Approximate values: calculated results with some random noise added.

At the approximate r2SCAN level, the energy relative to the main interface site (in place of Ge, in the interior of Si0.5Ge0.5) for substitutional Pb on Ge or Si sites at the Si0.5Ge0.5/Ge(001) interface (1.55×10¹⁴ cm⁻²) (remark: the alloy is an ordered stand-in) is about 0.08 eV.
This section concerns migration of the Au interstitial in 4H-silicon carbide (q = -1), whose upper bound on the migration barrier (in all three dimensions) in approximate r2SCAN is 2.9 eV.
For Si replacing Y (Si(Y)) in cubic yttrium oxide (Ia-3), approximate HSE06 gives the transition level above valence band (+2/+1) as about 0.69 eV.
Question: For Zn_Ge or Zn_Si at the Ge/Si(110) interface (0.8×10¹⁴ cm⁻²), what is the segregation energy (from the interior of Ge) in approximate r2SCAN? Answer: 0.11 eV.
What does approximate HSE06 give for the top of the highest hop in which the guest moves of diffusion of O-site N via O vacancies in β-gallium oxide (q = -1)? 3.86 eV.
Note that the approximate r2SCAN top of the highest hop in which the guest moves for diffusion of Al-site Cu via Al vacancies in aluminum is about 1.11 eV.
